Estimates, from a fitted model

Columns: ML-estimated thermal conductivity [W/(m K)]; ML-estimated modulus of elasticity [GPa]; ML-estimated volume per atom [Å³]
SiAg$_2$HgSe$_4$ 0.33 39.1 25.1
SeSi$_2$ 12 62 22.2
Na8Sn2Ge3Se14 0.61 25.5 26.8
BiTlO$_2$ 1.9 39.4 19.65
AgGdMo$_2$O$_8$ 1.7 76 13.86
KCuBr3 0.72 18.4 28.3
I$\bar{4}$3d Ga$_2$SrSe$_4$ 1.4 52 26.9
SrMg(CO3)2 3.1 102 11.31
Pnma K$_2$RbI$_3$ 1.2 13.8 45.9
Tb$_3$Si$_2$S$_8$Cl 1.1 72 21.8
Ba$_{0.78}$Sr$_{0.22}$F$_2$ 3.1 70 18.84
Mo$_2$Al$_3$LiO$_{11}$ 2.9 122 12.32
HoGa$_{3.6}$Cu$_{8.4}$ 37 147 13.64
Sn$_3$NiMn$_3$CsF$_{15}$ 0.9 46.1 15.76
Eu$_{0.5}$Ba$_{0.5}$Cd$_2$As$_2$ 1.7 71 26.1
Ba$_{0.22}$Sr$_{0.78}$F$_2$ 3.5 82 16.95